Approximate values from a learned model for known or invented materials.

crystal; symmetry; method; ε(0)
Sm2TiZn9As4O24; P2/m; ML-r2SCAN; 20.4
C5H7ClN2O3S; P2_1/c; ML-r2SCAN; 4.26
KCa(SiO3)F; I-43m; ML-r2SCAN; 7.3
SrBi(BF4)F6; P2_1/c; ML-r2SCAN; 6.35
Nd2BeFe2O7; P-42_1m; ML-r2SCAN; 15.9
Ca2SnGeN4; I-4; ML-r2SCAN; 14.0
BaP2O6; P-31m; ML-r2SCAN; 10.1
ZnCoFe2V2O10; Pmn2_1; ML-r2SCAN; 13.9
Zn2HgCdSe4; I-42m; ML-r²SCAN and r²SCAN+rVV10; 12.4
Sr3Pu2NpZn4In2F24; P6_3/m; ML-r2SCAN; 15.8
CaMgSi; P2_1/m; ML-r2SCAN; 26.1
Cs5Se2Br; I4/mcm; ML-r²SCAN and r²SCAN+rVV10; 8.1
AlSnAsO4; R3m; ML-r²SCAN and HSE06; 10.4
Zn2In2Te2Se3; P2_1; ML-r²SCAN and r²SCAN+rVV10; 10.7
CaY2O4; P2/m; ML-HSE06; 16.8
AlWO3; P3; ML-r²SCAN and r²SCAN+rVV10; 11.3
KGd2ONI2; Cmme; ML-r2SCAN; 12.5
Cd2Nb2O7; C2/m; ML-r2SCAN; 12.6
Sr2Ge7O16; P-1; ML-r²SCANh; 11.9
Si4B4O7N4H2; C2; ML-r2SCAN; 4.05
ZnBeSe2; Pmn2_1; ML-r²SCAN and r²SCAN+rVV10; 8.6
Sr4Ca2Si6O12(TiN2)3N2; P-1; ML-PBE0; 21.2
Sb2SiO5; Cmc2_1; ML-r2SCAN; 19.1
Hf3N4; Fd-3m; ML-r2SCAN; 53.9